Values estimated by a neural network for real and hypothetical materials (not simulated directly):

[ML-r2SCAN+U shifted to the HSE06 gap] Mn3NbO8 (space group P63mc): n⊥c (λ = 589 nm) = 2.7
[ML-r2SCAN] Y4Cu3P (space group Cc): Debye temperature = 278 K